Estimates, from a fitted model

Sample: Ca3Ta2. Known ML-estimated C_44: 12 GPa.
Sample: Nd0.75La0.25AlO3. Known ML-estimated C_44: 150 GPa.
Sample: KCoF4. Known ML-estimated C_44: 34 GPa.